formula	space group	case	theory	remark	result
interface of Si1−xGex (x = 0.3125) with In0.5625Al0.25Ga0.1875P, coherently strained to (110)-oriented GaAs	-	-	ML-HSE06 + spin-orbit coupling	this method failed a lab check	ΔE_v (Si0.6875Ge0.3125 relative to In0.5625Al0.25Ga0.1875P) 0.64 eV
MgAl2Se4	Pnma	(001) surface	ML-r²SCAN	-	surface energy per unit area 0.41 J/m^2